Neural-network predictions for known or invented materials (not calculations).

ML-r²SCAN+rVV10 run on Rb2SeBr6 in I4/m finished: effective mass (holes) = 1.6 m₀
an ML model of a dielectric-dependent hybrid with spin–orbit coupling run on K0.5Ag0.5Nb0.75Sb0.25O3/CaHfO3 heterostructure, coherently strained to (001)-oriented SrTiO3 (remark: this method failed a lab check) finished: conduction band lineup (second layer measured from the first layer) = 3.4 eV